Predictions of a model fitted to DFT for known or invented materials (not simulated directly):

ML-r2SCAN predicts that La6Al2GeSe14 (space group P3) (at 300 K) has an isotopically pure lattice thermal conductivity of 1.21 W/(m K).

ML-r2SCAN gives Ca and Ba on each other's sites in Ba2Ca3Sb4 (space group P21/c) (charge: 0) an energy to exchange two nearby atoms of 0.56 eV.

an ML model of the study of a defect (r2SCAN, against HSE06's band edges) predicts that a H<sub>i</sub> center in NOTa (space group P2<sub>1</sub>/c) (remark: further charges may be stable) has a defect's formation energy in mid-gap, under the growth that favours it of 0.73 eV.

ML-r2SCAN+U gives the (010) face of Co<sub>2</sub>FeO<sub>6</sub>Sb (space group Imm2) (from the bulk band edges) an ionization energy of 6.20 eV.

ML-r2SCAN gives SrZnHf2N4 (space group Cmcm) a mean electron mass of 0.56 m_e.

ML-r2SCAN predicts that a film of Pt<sub>3</sub>La on ZrO<sub>2</sub> (remark: a learned potential made the glass) has a unrelaxed work of separation of 2.52 J/m².

ML-r2SCAN+rVV10 predicts that ORa<sub>16</sub>S<sub>4</sub>Se<sub>3</sub>Te<sub>8</sub> (space group P-4) (remark: without LO-TO splitting) has a top optical phonon of 206 cm-1.

ML-r2SCAN+U gives Ga<sub>3</sub>MgO<sub>12</sub>P<sub>3</sub> (space group P1) an estimated band gap of 4.06 eV.

ML-r2SCAN predicts that the (201) surface of Er2NpO6 (space group C2/m) has a surface energy of 0.86 J/m2.

ML-r2SCAN+rVV10 with HSE06 band edges gives Mo(110) on HfGeO4(112) (scheelite structure) an electron barrier of 2.30 eV.

ML-r2SCAN predicts that the interchange of one K atom and one Nb atom in K<sub>7</sub>NbO<sub>12</sub>Rb<sub>7</sub>Sb (space group Pnma) (charge: 0) has an energy to exchange two nearby atoms of 2.57 eV.

ML-r2SCAN+rVV10 predicts that the Pd(111)/monolayer phosphorene junction has a unrelaxed work of separation of 2.81 J/m².

an ML model of the study of adsorption in HSE06 (starting from r2SCAN's structures) predicts that the (100) surface of SrLaMg2Si2 (space group P4/mmm) has an adsorption energy of O by HSE06 of -2.64 eV.

ML-r2SCAN predicts that the (01-15) face of Co<sub>2</sub>GaRh<sub>3</sub>S<sub>8</sub> (space group R-3m) has an ionization energy of 5.39 eV.

ML-r2SCAN with HSE06 band edges predicts that a Ba<sub>i</sub> center in B<sub>12</sub>BaH<sub>12</sub> (space group P31c) (remark: further charges may be stable) has a transition level above valence band (+1/0) of 5.39 eV.

ML-r2SCAN+rVV10 with HSE06 band edges predicts that an As<sub>Se</sub> center in Ge<sub>4</sub>Se<sub>9</sub> (space group Pca2<sub>1</sub>) (remark: further charges may be stable) has a transition level above valence band (0/-1) of 1.42 eV.